These calculated values have been blurred a little, so none is exact

Task: estimate the approximate HSE06 result for Cl on C's site next to a vacancy of Si in 4H-SiC (remark: v_Si can rearrange into a lower defect).
Answer: stabilization energy of the pair in Cl_C(+1) + v_Si(-1) → Cl_C–v_Si(0) 6.2 eV

Task: estimate the approximate HSE06 result for one Zr atom in place of a host Hf atom directly beside Si at a site normally held by Hf in ferroelectric orthorhombic HfO2.
Answer: reaction energy gain for Si_Hf(-2) + Zr_Hf(0) → Si_Hf–Zr_Hf(-2) 0.02 eV

Q: What does approximate HSE06 give for one Si atom in place of a host Ga atom adjacent to substitutional O on the N site in wurtzite GaN (P63mc)?
A: The binding energy of the +2 complex is -0.39 eV.

Task: estimate the approximate HSE06 result for the nearest-neighbour configuration of Si occupying one Ga site and Zn occupying one Ga site in zinc-blende GaAs.
Answer: binding energy, neutral complex from neutral partners 2.18 eV

Q: What does approximate HSE06 give for the C_Si-Cu_i complex in α-quartz SiO2 (remark: C_Si–Cu_i can rearrange into a lower defect)?
A: The pair binding energy at total charge +1 is 0.19 eV.

Task: estimate the approximate HSE06 result for the Li_Zn-Mg_Zn pair in InGaZnO4 (P2/m) (an ordered alloy).
Answer: binding energy of the neutral pair 0.53 eV

Task: estimate the approximate HSE06 result for Ge replacing a Si atom beside an As_Si substitution in diamond cubic Si (Fd-3m).
Answer: binding energy in the neutral charge state 0.2 eV

Task: estimate the approximate HSE06 result for magnesium substituting for boron beside beryllium replacing a boron atom in BN (F-43m).
Answer: stabilization energy of the pair in Be_B(-1) + Mg_B(-1) → Be_B–Mg_B(-2) -0.6 eV

Q: What does approximate HSE06 give for a complex of a Ga atom occupying an Al site and Li on the Al site in wurtzite AlN (P63mc)?
A: The neutral-state association energy is 0.05 eV.